orthorhombic SrMg₄Ag (space group Pmma), (001) face; ML-RPBE; adsorption energy of CO calculated with the RPBE functional -0.61 eV
orthorhombic ZrV₂Ge (space group Cmcm), (001) face; ML-DFT (r2SCAN); energy of hydrogen adsorption with the regularized-restored SCAN (r²SCAN) functional -1.37 eV
orthorhombic Ti₅CrB₉ (space group Cmcm), (011) face; ML-RPBE; adsorption energy of atomic hydrogen at the GGA-RPBE level -0.87 eV
tetragonal CaY₃Pt₄ (space group I4/mmm), (101) face; ML-DFT (r2SCAN); energy of chlorine adsorption with the regularized-restored SCAN (r²SCAN) functional -2.63 eV
Lu2TlB3 (space group P-3m1), (01-13) surface; ML-RPBE; adsorption energy of atomic hydrogen at the GGA-RPBE level -0.77 eV
monoclinic SiSe₂ (space group P2₁/c), (210) face; ML-RPBE; adsorption energy of atomic oxygen at the GGA-RPBE level 1.03 eV
tetragonal Co₂Ni₅Si (space group P4/mmm), (102) face; ML-DFT (r2SCAN); energy of hydrogen adsorption with the regularized-restored SCAN (r²SCAN) functional -0.74 eV
monoclinic Ba₂PtAs₂ (space group C2/m), (001) face; ML-RPBE; adsorption energy of atomic oxygen at the GGA-RPBE level -0.27 eV